These calculated values have been blurred a little, so none is exact.

If you need the E_seg per defect for the Co Σ5(210) grain boundary with B at interstitial site 1, approximate r2SCAN (Ansatz, relaxing) gives about -1.92 eV.
The approximate r2SCAN data give the migration barrier for 3D diffusion for P interstitial migration in gallium(III) antimonide (q = +1) as 0.80 eV.
Property: complex binding energy (neutral defects, energy released on pairing); system: C on N's site next to O on N's site in h-BN (P63/mmc); approximate HSE06 value: 4.42 eV.
Approximate LDA (VASP, on a learned potential's structure, mesh ang: 32) puts the E_seg per defect for the second variant of the (10-14) grain boundary in ruthenium with oxygen occupying interstice 2 at about -2.4 eV.
